Values estimated by a neural network (not calculations).

According to ML-r²SCAN+rVV10 shifted to the HSE06 gap, Mg2AlLaS5 (C2/m) has a predicted absorption threshold measured from the band-gap energy of 0.731 eV. At the ML-r²SCAN shifted to the HSE06 gap level, SrAlF5 (P2_1/c) shows a predicted absorption threshold measured from the band-gap energy of 0.264 eV. At the ML-r²SCAN+rVV10 shifted to the HSE06 gap level, Sc4In6Bi5O9F15 (P1) shows a predicted absorption threshold measured from the band-gap energy of 0.446 eV. At the ML-r²SCAN shifted to the HSE06 gap level, Nb2NiOsSn2 (I-42d) shows a predicted absorption threshold measured from the band-gap energy of 0.543 eV. At the ML-r²SCAN+rVV10 shifted to the HSE06 gap level, Ag3TaS4 (P-43m) shows a predicted absorption threshold measured from the band-gap energy of 0.584 eV. According to ML-r²SCAN+rVV10 shifted to the HSE06 gap, SbCl3 (Pnma) has a predicted absorption threshold measured from the band-gap energy of 0.111 eV. According to ML-r²SCAN shifted to the HSE06 gap, ErHP4O12 (P2_1/c) (remark: 4f levels left out) has a predicted absorption threshold measured from the band-gap energy of 0.659 eV. According to ML-r²SCAN+U+rVV10 shifted to the HSE06 gap, RbCrV2O7 (P2/c) has a predicted absorption threshold measured from the band-gap energy of 0.081 eV. According to ML-r²SCAN+rVV10 shifted to the HSE06 gap, Ag2HgSnSeS3 (Cm) has a predicted absorption threshold measured from the band-gap energy of 0.044 eV. At the ML-r²SCAN+rVV10 shifted to the HSE06 gap level, PaOF3 (P4_2/mnm) shows a predicted absorption threshold measured from the band-gap energy of 0.268 eV. According to ML-r²SCAN shifted to the HSE06 gap, Ca3La6SnS13 (P321) has a predicted absorption threshold measured from the band-gap energy of 0.357 eV. According to ML-r²SCAN shifted to the HSE06 gap, LiSr2NiN2 (P4_2/mnm) has a predicted absorption threshold measured from the band-gap energy of 0.153 eV. According to ML-r²SCAN+U shifted to the HSE06 gap, Ga2MgCrO6 (P-1) has a predicted absorption threshold measured from the band-gap energy of 0.102 eV. At the ML-r²SCAN+rVV10 shifted to the HSE06 gap level, Cd2Bi10O17 (Cm) shows a predicted absorption threshold measured from the band-gap energy of 0.301 eV. At the ML-r²SCAN+rVV10 shifted to the HSE06 gap level, B8H26Br6O4S4In (P-1) shows a predicted absorption threshold measured from the band-gap energy of 0.108 eV. According to ML-r²SCAN+rVV10 shifted to the HSE06 gap, Na2Sc2TeS3 (C2) has a predicted absorption threshold measured from the band-gap energy of 0.580 eV.